ML-DFT (r2SCAN) predicts that Y3Mg3RhSiAg (P-6) has a universal elastic anisotropy (A$_U$) of 0.66.
ML-DFT (r2SCAN) gives Zn$_4$Mg$_6$Ca$_2$Ge$_4$C$_3$ (Imm2, #44) a universal elastic anisotropy (A$_U$) of 0.218.
ML-r²SCAN+U predicts that Mg$_{10}$OF$_{19}$ (Amm2, #38) has a universal elastic anisotropy (A$_U$) of 0.61.
ML-DFT (r2SCAN) gives TaIrGa (P-6m2) a universal elastic anisotropy (A$_U$) of 0.64.
ML-DFT (r2SCAN) predicts that IrY$_3$B$_7$ (Cmcm, #63) has a universal elastic anisotropy (A$_U$) of 0.067.
ML-DFT (r2SCAN) predicts that Ti$_{11}$B$_{24}$As (R$\bar{3}$m, #166) has a universal elastic anisotropy (A$_U$) of 0.126.
ML-DFT (r2SCAN) predicts that Ag$_6$Re (Cmcm, #63) has a universal elastic anisotropy (A$_U$) of 0.71.
ML-DFT (r2SCAN) gives GaIrSr (P2$_1$3, #198) a universal elastic anisotropy (A$_U$) of 0.77.
ML-DFT (r2SCAN) predicts that Ni$_3$Pr$_2$Si$_5$ (P4/mnc, #128) has a universal elastic anisotropy (A$_U$) of 0.158.
ML-DFT (r2SCAN) predicts that Al$_4$ZrSr (P6/mmm, #191) has a universal elastic anisotropy (A$_U$) of 0.46.
ML-DFT (r2SCAN) gives Ba3In2Si3 (Cmcm) a universal elastic anisotropy (A$_U$) of 0.45.
ML-DFT (r2SCAN) predicts that Zr$_2$RuLaN$_4$ (Cmcm, #63) has a universal elastic anisotropy (A$_U$) of 0.147.
ML-r²SCAN+U predicts that Cu$_7$Tl$_2$Bi$_3$ (P2$_1$, #4) has a universal elastic anisotropy (A$_U$) of 0.66.
ML-r²SCAN+rVV10 predicts that C$_{24}$H$_{36}$F$_3$AsO$_2$ (P1, #1) has a universal elastic anisotropy (A$_U$) of 2.12.
ML-DFT (r2SCAN) gives Mn$_5$MoTa$_4$ (P4/mmm, #123) a universal elastic anisotropy (A$_U$) of 0.37.
ML-DFT (r2SCAN) gives Sn$_2$Ir$_3$Mg (P4/mmm, #123) a universal elastic anisotropy (A$_U$) of 0.56.
ML-DFT (r2SCAN) gives SrMg2 (P63/mmc) a universal elastic anisotropy (A$_U$) of 0.085.
ML-DFT (r2SCAN) gives Mo$_3$Fe$_3$Ge$_2$Si (P$\bar{6}$2m, #189) a universal elastic anisotropy (A$_U$) of 0.43.
ML-DFT (r2SCAN) predicts that Pb$_6$CrZr$_2$Mg$_5$ (Amm2, #38) has a universal elastic anisotropy (A$_U$) of 0.33.
ML-DFT (r2SCAN) predicts that Ga$_7$AlGe$_3$P$_{12}$ (F$\bar{4}$3m, #216) has a universal elastic anisotropy (A$_U$) of 0.38.
ML-DFT (r2SCAN) gives MgNb2Au2 (I4/mmm) a universal elastic anisotropy (A$_U$) of 1.28.
ML-DFT (r2SCAN) gives Ni$_7$Co$_5$ (Cmmm, #65) a universal elastic anisotropy (A$_U$) of 1.23.
ML-DFT (r2SCAN) gives Pd$_4$NiV$_5$ (P4/mmm, #123) a universal elastic anisotropy (A$_U$) of 1.74.
ML-r²SCAN+U gives BaLaMnSbO6 (Pc) a universal elastic anisotropy (A$_U$) of 0.129.